| Crystal | Symmetry | System | Theory | Result |
|---|---|---|---|---|
| La2ZrRh4Sb3 | P-4m2 | - | ML-DFT-r2SCAN | optical reflectivity R at 650 nm 44.7 % |
| KBrO4 | Pnma | - | ML-DFT-r2SCAN | pressure derivative of the band gap 19 meV/GPa |
| Pr4La2Te9 | P21/c | - | ML-r2SCAN+rVV10 shifted to the HSE06 gap | optical birefringence (λ → ∞) 0.074 |
| Ba3InRhO6 | R-3c | - | ML-DFT-r2SCAN | estimated derivative of the smallest direct gap with respect to ln V -4.43 eV |
| HfNi4I | F-43m | - | ML-DFT-r2SCAN | atomic volume 15.2 Å3/atom |
| InSiPS | P3m1 | - | ML-r2SCAN+rVV10 shifted to the HSE06 gap | theoretical maximum power conversion efficiency of a 0.5 μm thick solar cell from direct absorption 12.2 % |
| ordered RbBa0.75Sr0.25YTe0.75S2.25 | P-1 | - | ML-r2SCAN+rVV10 | K/G 1.73 |
| V3Ti6TlS18 | C2/m | - | ML-DFT-r2SCAN | vibrational Helmholtz free energy at 100 K 39.4 meV per atom |
| GaSeBr | Pmn21 | - | ML-r2SCAN+rVV10 shifted to the HSE06 gap | theoretical maximum power conversion efficiency of a 0.5 μm thick solar cell from direct absorption 1.8 % |
| Rb3Rh3NpSe8 | R-3m | - | ML-DFT-r2SCAN | spacing of the two lowest conduction bands in the spin channel of the CBM 0.15 eV |
| Y4GeBi5As2S5 | P-4m2 | - | ML-r2SCAN+rVV10 | C13 33 GPa |
| Cu4Lu5La | P4/mmm | - | ML-DFT-r2SCAN | d ln μ/d ln V of the magnetic moment μ 1.47 |
| Ni4Ga8YSr3 | Cmcm | - | ML-DFT-r2SCAN | lowest volume plasmon energy E_p 13.2 eV |
| RhGaInS4 | Imma | - | ML-DFT-r2SCAN | C11 134 GPa |
| Ba3PdAl10O20 | C2/m | - | ML-r2SCAN shifted to the HSE06 gap | theoretical maximum power conversion efficiency of a 0.5 μm thick solar cell from direct absorption 0.0 % |
| ZrB3Ir11Au | P1 | - | ML-DFT-r2SCAN | lightness in the CIE L*a*b* color space 82.3 |
| Ta8Ru4Dy | I4/mmm | - | ML-DFT-r2SCAN | atomic volume 17.4 Å3/atom |
| Ni6MgN3P | P-6m2 | - | ML-DFT-r2SCAN | C44 54.5 GPa |
| film of monoclinic As2Te3(001) on hexagonal AlN(11-20) | - | - | ML-r2SCAN+rVV10 | minimum distance across the interface d_min 2.07 Å |
| Sc4H2In5 | P2/m | - | ML-DFT-r2SCAN | Poisson's ratio 0.241 |
| SrCa2Sn | Cmcm | - | ML-DFT-r2SCAN | interband ε_2 at 3 eV 7.04 |
| VMgLiO4 | Cmcm | - | ML-DFT-r2SCAN | effective longitudinal optical phonon frequency 75.3 meV |
| Ni2Co3MnGe16 | C2/m | - | ML-DFT-r2SCAN | cohesion energy 4.01 eV per atom |
| Mo2CoFeSe2O6 | P-4m2 | - | ML-r2SCAN+rVV10 shifted to the HSE06 gap | ordinary refractive index at 589 nm 3.38 |
| BaCa2SbAs | P4mm | - | ML-r2SCAN+rVV10 | C13 20 GPa |
| MgZnGe2F12 | C2 | - | ML-r2SCAN+rVV10 | vibrational Helmholtz free energy at 600 K -59 meV per atom |
| AlTa3Ac2Ba2O14 | P1 | at 300 K | ML-DFT-r2SCAN | lattice component of thermal diffusivity 1.00 mm²/s |
| Al3In2Ga3Sb8 | C2/c | - | ML-r2SCAN+rVV10 | vibrational Helmholtz free energy at 100 K 22.3 meV per atom |
| ZnLu2SbO6 | P21/c | - | ML-DFT-r2SCAN | specific heat c_v at 298 K 0.321 J/(g K) |
| GdYO2Te | P3m1 | - | ML-DFT-r2SCAN | valence-band hole effective mass within the ab plane 0.43 m_e |
| ordered Sr0.25Ca0.75HN | C2/c | - | ML-DFT-r2SCAN | bulk modulus (K) 51 GPa |
| AgYRaS3 | Cmcm | - | ML-DFT-r2SCAN | polaron effective mass m_p* (holes) 1.07 m_e |